According to ML-r²SCAN+U, CuNi3O4 (Cmmm) (at a temperature of 300 K) has a κ_lat without phonon-isotope scattering of 17.0 W/(m·K).
At the ML-r²SCAN+rVV10 level, ZrNCl (R-3m) (at a temperature of 300 K) shows a κ_lat without phonon-isotope scattering of 15.1 W/(m·K).
According to ML-r²SCAN, CeTiO4 (I41/amd) (at a temperature of 300 K) has a κ_lat without phonon-isotope scattering of 7.5 W/(m·K).
At the ML-r²SCAN+rVV10 level, Rb2KRhCl6 (P-3m1) (at a temperature of 300 K) shows a κ_lat without phonon-isotope scattering of 0.54 W/(m·K).
At the ML-r²SCAN+rVV10 level, Mg4HgS5 (R3m) shows a r2SCAN-BTE orientationally averaged lattice thermal conductivity at 300 K in the isotopically pure limit of 6.1 W/(m·K).
According to ML-r²SCAN, Ag2MgSiS4 (I-4) (temperature: 300) has a r2SCAN-BTE orientationally averaged lattice thermal conductivity at 300 K in the isotopically pure limit of 0.68 W/(m·K).
At the ML-r²SCAN+U level, Rb2CuF5 (P4/m) (at 300 K) shows a κ_lat without phonon-isotope scattering of 1.03 W/(m·K).
At the ML-r²SCAN level, LaTaO4 (P2/c) (at a temperature of 300 K) shows a κ_lat without phonon-isotope scattering of 6.4 W/(m·K).
At the ML-r²SCAN level, Ba2GeO4 (P21/c) (at 300 K) shows a κ_lat without phonon-isotope scattering of 1.14 W/(m·K).
According to ML-r²SCAN+rVV10, Sr4OBr6 (P63mc) (at a temperature of 300 K) has a κ_lat without phonon-isotope scattering of 0.77 W/(m·K).
According to ML-r²SCAN+rVV10, Lu2TeS2 (R-3m) has a r2SCAN-BTE orientationally averaged lattice thermal conductivity at 300 K in the isotopically pure limit of 5.2 W/(m·K).
At the ML-r²SCAN level, KCuTiSe3 (P21/m) (at 300 K) shows a κ_lat without phonon-isotope scattering of 1.44 W/(m·K).